crystal, space group, case, functional, remark, result
tetragonal ZnSiAs2(110)/orthorhombic AgCu2PS4(010) junction, -, -, ML-r²SCAN+rVV10 with HSE06 band edges, -, barrier height for holes going from the film to the substrate 0.73 eV
amorphous Nb57Te24Zr19 oxide, -, -, ML-r²SCAN+rVV10, a learned potential made the glass, E 71 GPa
RuIn3, P42/mnm, Ge on In's site, ML-hybrid DFT (HSE06), further charges may be stable, (0/+1) thermodynamic transition level above the valence band edge 0.52 eV
amorphous Hf0.51Al0.3Ge0.19O1.85, -, -, ML-r²SCAN+rVV10, a learned potential made the glass, E 136 GPa
BaCa2LaCu2Pt10, P4/mmm, -, ML-DFT (r2SCAN), -, shear modulus 50 GPa
I-42d CuAlS2(110) on F-43m InAs(100), -, -, ML-r²SCAN+rVV10 with HSE06 band edges, -, barrier height for holes going from the film to the substrate -0.91 eV
CuY18Ca12Ge18, R-3m, -, ML-DFT (r2SCAN), -, shear modulus 37.1 GPa
Cr3InMg2S8, R-3m, "vacancy on the S sublattice, in the growth limit that most favours this defect", ML-r²SCAN with HSE06 band edges, further charges may be stable, defect formation energy E^f for a mid-gap Fermi level 1.94 eV